Estimates for ideal, clean interfaces

| Crystal | Theory | Remark | Work of separation [J/m²] |
|---|---|---|---|
| tetragonal Ta$_{2}$Si(112)/rhombohedral B(10$\bar{1}$1) interface | ML-r2SCAN+rVV10 | this method failed a lab check: work of separation | 4.75 |
| tetragonal NbP(101)/tetragonal Mn$_{2}$Au(001) interface | ML-r2SCAN+rVV10 | - | 3.35 |
| cubic Co$_{2}$MnSi(110)/tetragonal YB$_{4}$(100) interface | ML-r2SCAN+rVV10 | - | 2.53 |
| delafossite PtCoO$_{2}$(0001)/tetragonal Bi$_{2}$O$_{2}$Se(112) interface | ML-r2SCAN+rVV10 | this method failed a lab check: work of separation | 2.7 |
| ZrSi2-type HfGe$_{2}$(001)/rhombohedral CuRhO$_{2}$(10$\bar{1}$4) interface | ML-r2SCAN+rVV10 | this method failed a lab check: work of separation | 2.74 |
| orthorhombic ZrPtGe(001)/fcc Ac(111) interface | ML-r2SCAN+rVV10 | - | 3.02 |
| α-Al(111)/1T-PtTe$_{2}$(0001) interface | ML-r2SCAN+rVV10 | - | 0.75 |
| P63/mmc Zr(0001) on Fd-3m SrPd2(111) | ML-r2SCAN+rVV10 | - | 2.52 |